Estimates from a network trained on simulations for real and hypothetical materials (not simulated directly):

Within ML-r2SCAN, the (0001) surface of Sr5Nb4O15 [P-3m1] (from the bulk band edges) is found to have an E_vac − E_VBM of 5.5 eV. Within ML-r2SCAN+rVV10, KNaInGaTe₄(010) [Cmc2₁] (from the bulk band edges) is found to have an E_vac − E_VBM of 3.8 eV. Sr₃Ce₂HfP₆(001) [P4/nmm] (from the bulk band edges) was studied in ML-r2SCAN, where its E_vac − E_VBM equals 3.5 eV. RbCuPdSe₅(001) [P2₁/m] (from the bulk band edges) was studied in ML-HSE06, where its E_vac − E_VBM equals 4.1 eV.